ML estimates for materials that may not exist:

Task: estimate the ML-r2SCAN+rVV10 result for Cs4ZrSe4 [P42/nmc].
Answer: G 5.4 GPa

Task: estimate the ML-r2SCAN result for RhPd4Al5 [P4/mmm].
Answer: B_0 179 GPa

Task: estimate the ML-r2SCAN with hybrid band edges result for amorphous Ti1O0.8N0.8 on In2AsP (remark: a learned potential made the glass; this method failed a lab check).
Answer: electron barrier height 1.07 eV

Task: estimate the ML-vdW-DF-cx result for K2Nb2Cu6Sb3Te10 [Pnma].
Answer: predicted energy band gap 0.00 eV

Task: estimate the ML-r2SCAN with HSE06 band edges result for substitutional Nb on the Tc site (Nb_Tc) in potassium pertechnetate [I41/a] (growth conditions giving the lowest defect formation energy) (remark: further charges may be stable).
Answer: defect formation enthalpy with the Fermi energy at midgap 3.44 eV

Q: What does ML-r2SCAN give for RbAgCO3 [Ibca]?
A: The predicted energy band gap is 2.77 eV.

Q: What does ML-r2SCAN+rVV10 with HSE06 band edges give for the Os(10-10)/ML HfS2 contact (remark: this method failed a lab check)?
A: The electron barrier height is 0.56 eV.

Task: estimate the ML-r2SCAN+rVV10 with HSE06 band edges result for MoSe2(0001) [P63/mmc] on an Y2GeO5(20-1) [C2/c] substrate.
Answer: valence band offset (film relative to the substrate) 2.11 eV

Task: estimate the ML-r2SCAN result for Zr2Ti4Co3N3 [C2/c].
Answer: formation energy from the elements -1.12 eV/atom

Task: estimate the ML-r2SCAN+rVV10 result for Pm-3m SrTiO3(100) on P42/mnm GeO2(100) (remark: this method failed a lab check).
Answer: ideal work of separation 1.01 J m⁻²

Q: What does ML-r2SCAN give for RuB2/4H-SiC(0001)?
A: The energy per unit interface area is 1.77 J m⁻².

Q: What does ML-r2SCAN give for BaMoO2F4 [P1]?
A: The conduction-band effective mass is 9.9 m₀.

Q: What does ML-r2SCAN with HSE06 band edges give for La5Si3/AlGaN2(0001) (remark: this method failed a lab check)?
A: The electron barrier height is 0.66 eV.

Q: What does ML-r2SCAN+rVV10 give for the (001) surface of Y2SnTeSe8 [P2/m]?
A: The work function is 5.93 eV.

Task: estimate the ML-r2SCAN result for a-Si-Zr (45 at.% Zr, balance Si, mass density 1.706 g cm⁻³) (remark: a learned potential made the glass).
Answer: static dielectric constant ε_0 16.6

Q: What does ML-r2SCAN give for SrCaGaSi [Amm2]?
A: The B_0 is 42.6 GPa.

Q: What does ML-r2SCAN with HSE06 band edges give for As vacancy in ZnAl2SnAs4 [P42/nmc] (remark: further charges may be stable)?
A: The (0/-1) CTL above the VBM is 0.93 eV.

Task: estimate the ML-r2SCAN result for Y2Ba4CuSi3 [Ima2].
Answer: formation energy from the elements -0.40 eV/atom

Q: What does ML-r2SCAN give for amorphous SiO2/HfO2 with an oxide layer of 50% Pr and 50% Zr (remark: a learned potential made the glass; this method failed a lab check; the HfO2 is largely crystalline)?
A: The V_th shift is -0.373 V.

Task: estimate the ML-r2SCAN result for a single barium impurity atom in body-centered cubic vanadium.
Answer: solution energy E_sol (elemental solute reference) 5.44 eV

Task: estimate the ML-HSE06 + spin-orbit coupling result for the interface of Al0.4375Ga0.5625As with Al0.9375Ga0.0625As on Al0.4375Ga0.5625As(001) (remark: this method failed a lab check).
Answer: valence band offset (first layer relative to the second layer) 0.30 eV

Task: estimate the ML-r2SCAN result for Ac2CdO4 [Pbca].
Answer: formation energy from the elements -2.88 eV/atom

Q: What does ML-r2SCAN give for BaAg2SnS4(001) surface [I222] (from the bulk band edges)?
A: The valence band maximum below the vacuum level is 4.89 eV.

Q: What does ML-DD-RSH-CAM give for interstitial Ca (Ca_i) in scheelite calcium tungstate (remark: further charges may be stable)?
A: The (+1/0) CTL above the VBM is 5.80 eV.